Estimates for ideal, clean interfaces

film of Ru(0001) on CaMoO4(112) (scheelite type) by surrogate r2SCAN+rVV10 (remark: this method failed a lab check: a work of adhesion's change between two substrates) => ideal work of separation 1.03 J/m²
film of K(110) on Ti-terminated Ti2SC(0001) (211 MAX type) by surrogate r2SCAN+rVV10 (remark: this method has passed no lab check, and failed one on pairs that react) => ideal work of separation 0.84 J/m²
TbZn(110)/Al(111) interface by surrogate r2SCAN+rVV10 => ideal work of separation 2.03 J/m²
F-43m ZnS(110) on Fm-3m BaTe(100) by surrogate r2SCAN+rVV10 => ideal work of separation 0.38 J/m²
Ta5N6(10-10)/CoSi2(110) interface by surrogate r2SCAN+rVV10 => ideal work of separation 3.34 J/m²
Hf(0001)/RbHoO2(10-14) interface by surrogate r2SCAN+rVV10 (remark: this method failed a lab check: work of separation) => ideal work of separation 1.64 J/m²
RbErS2(10-14)/CuBSe2(110) interface by surrogate r2SCAN+rVV10 => ideal work of separation 0.42 J/m²
ZnTe(100)/BaO(100) interface by surrogate r2SCAN+rVV10 => ideal work of separation 0.71 J/m²
R-3m KErS2(10-14) on R-3 MgPdF6(01-12) by surrogate r2SCAN+rVV10 => ideal work of separation 0.91 J/m²
Pnma LaLuO3(100) on F-43m InP(110) by surrogate r2SCAN+rVV10 => ideal work of separation 1.38 J/m²
LiZn(100)/YGa2(0001) interface by surrogate r2SCAN+rVV10 => ideal work of separation 1.88 J/m²
V3S(110)/ScPtSb(110) interface by surrogate r2SCAN+rVV10 (remark: this method failed a lab check: work of separation) => ideal work of separation 2.27 J/m²